Wherever a method is named below, the value is a machine-learned estimate of what it would give, not a calculation or measurement. Some random noise has been added.

When SiGe containing vanadium at an interstitial site and the Sb_Ge substitutional defect as nearest neighbours is treated with surrogate HSE06, the pair binding strength (energy by which the neutral pair lies below its separate neutral constituents) is 0.4 eV.
Surrogate HSE06 total binding energy (fully separated minus clustered, neutral charge states throughout) for a complex of one vacancy and two Ga and one Te on adjoining lattice sites in Si (Fd-3m): about 5.90 eV.
The surrogate HSE06 value of the full dissociation energy (cost of separating the cluster into a vacancy and individual dopants, all neutral) for the vacancy-dopant cluster Ga2PV in Ge (Fd-3m) is 2.59 eV.
Note on N substituting for Ge with a single In atom replacing Ge as its nearest neighbour in SiGe, ordered as zinc blende (the real alloy is random): pair binding energy (neutral charge states, negative if unbound) with surrogate HSE06 is 1.57 eV.
The entry for one Cl atom in an interstitial position added to the dopant-decorated vacancy N2V in Ge (remark: all defects neutral) records the surrogate HSE06 incremental interstitial binding energy as 3.63 eV.
According to surrogate HSE06, the neutral complex binding energy for a defect pair in SiGe with a single Sc interstitial next to Ru occupying one Ge site equals about 1.5 eV.
Here the defect-defect binding energy for the nearest-neighbour configuration of Al at an interstitial site and In on the Ge sublattice in Ge (Fd-3m) (remark: all defects neutral) is given by surrogate HSE06 as about 1.4 eV.
